Surrogate-model predictions for possibly hypothetical materials (not calculations)

Compound & Symmetry & Case & Functional & Remark & Result \\
\hline
Ra$_{2}$CoB$_{6}$O$_{12}$ & #148 & - & ML-r2SCAN+U and HSE06 & - & electronic permittivity 2.85 \\
Cd$_{5}$SrO$_{6}$ & #12 & - & ML-DFT (r2SCAN) & - & electronic permittivity by r2SCAN 5.28 \\
amorphous Sb30Te64Se6 & - & - & an ML model of a learned potential & - & density 6.01 g/cm³ \\
PbC$_{2}$F$_{4}$ & #10 & - & ML-r2SCAN+U+rVV10 & - & hole mass 1.51 m_e \\
MgZn$_{17}$W$_{18}$N$_{36}$ & #164 & - & ML-DFT (r2SCAN) & - & formation energy -0.42 eV/atom \\
Ir$_{2}$AgAu$_{3}$ & #38 & - & ML-DFT (r2SCAN) & - & shear modulus 45.3 GPa \\
R-3m LaSb5O12(10-14) on F-43m LiZnN(110) & - & - & ML-r2SCAN+rVV10 & this method failed a lab check & work of separation 1.65 J/m² \\
amorphous Ge35Si8As36Ga21 & - & - & an ML model of a learned potential & - & density 4.73 g/cm³ \\
Ga$_{0.5}$In$_{0.5}$As/In$_{0.1875}$Ga$_{0.8125}$As$_{0.625}$Sb$_{0.375}$ heterojunction, coherently strained to (110)-oriented InAs$_{0.6875}$P$_{0.3125}$ & - & - & ML-HSE06+SOC & this method failed a lab check & hole barrier from the first layer into the second -0.29 eV \\
V3Rh on ZnS(110) & - & - & ML-DFT (r2SCAN) & - & interface energy 1.07 J/m² \\
SnO$_{2}$ (100) with a Na (110) overlayer & - & - & ML-r2SCAN+rVV10 with HSE06 band edges & - & electron barrier -0.74 eV \\
AcGe$_{3}$ & #25 & - & ML-DFT (PBEsol) & - & resistivity at 300 K 47 μΩ cm \\
La$_{2}$Sc$_{2}$TcMoO$_{11}$ & #156 & - & ML-DFT (r2SCAN) & - & formation energy -3.06 eV/atom \\
BiSbSe$_{3}$ (201) & #62 & from the bulk band edges & ML-hybrid DFT (HSE06) & - & ionization potential 5.60 eV \\
Ti$_{2}$Cu$_{13}$Ge$_{3}$Te$_{17}$W & #6 & - & ML-DFT (r2SCAN) & - & plasma frequency 1.11 eV \\
Ti2C & P42/mnm & - & ML-DFT (PBEsol) & - & resistivity at 300 K 22.3 μΩ cm \\
LiBaN & P42/mmc & - & ML-hybrid DFT (HSE06) & - & estimated band gap 0.71 eV \\
MgO (001) with a Ta (110) overlayer & - & - & ML-r2SCAN+rVV10 with HSE06 band edges & - & electron barrier 2.67 eV \\
HgV2O6 & Pbca & - & ML-DFT (r2SCAN) & - & electron effective mass 3.5 m_e \\
Zn$_{2}$MoO$_{5}$ & #62 & - & ML-DFT (r2SCAN) & - & estimated band gap 2.75 eV \\
melt-quenched amorphous Si$_{0.4}$Al$_{0.31}$Hf$_{0.29}$O$_{x}$N$_{y}$ (N/(N+O) = 0.49) & - & - & ML-r2SCAN with HSE06's shift & a learned potential made the glass; this method failed a lab check & estimated Tauc gap 4.10 eV \\
V3Ge5As & C2 & - & ML-DFT (r2SCAN) & - & estimated band gap 0.00 eV \\
melt-quenched amorphous Si$_{0.59}$Al$_{0.28}$Sr$_{0.13}$O$_{x}$N$_{y}$ (N/(N+O) = 0.1) & - & - & ML-DFT (r2SCAN) & a learned potential made the glass & static dielectric constant 6.61 \\
K$_{4}$ZnGa$_{12}$P$_{10}$ & #217 & one potassium and one zinc atom with their lattice sites swapped, charge: 0 & ML-DFT (r2SCAN) & - & energy to exchange two nearby atoms 3.19 eV \\